Estimates, from a fitted model

Columns: ML-estimated E_g [eV]; ML-estimated bulk modulus [GPa]
NbIn3Cl14: 3.4, 13.0
GaPtSe [F-43m, #216]: 1.0, 116
K3Sb0.93Ge0.07S4: 2.8, 17.5
SrHgSn0.98Ge0.02S4: 2.7, 36.9
Nd1.94Ho0.06TeS2: 2.1, 60
NaMo1.8Se0.2O8Au: 2.5, 48.2
Ag2Hg2PdBr8: 2.0, 17.9
Sn0.8Ca0.2Se: 0.76, 48.4
Zn0.3Ga0.7As0.7S0.3: 1.8, 73
Cs3Sb0.6Bi1.4Cl9: 2.9, 14.6
AgIn0.93Sc0.07Te2 [I-42d]: 1.1, 35.4
Mo0.2S0.8O3: 3.3, 17.0
SrAu2(SeO4)4: 2.5, 23.7
Cs2ReH9: 5.1, 12.8
Cd0.99Ag0.01S: 2.4, 60
CdCu1.6Ag0.4SnS4: 1.4, 63
H2Sn6O13: 3.7, 160
Rb2Ca3(Au4O7)4: 1.8, 92
Sr3V1.8As0.2O8: 3.5, 73
Ca2CdMoO6: 2.8, 131
Tb5As2Se10I: 1.4, 53
CaSrMgP2: 2.0, 49.8
In0.9Ga0.1As0.8P0.2: 0.69, 62
Cu2SnCdO4: 1.6, 127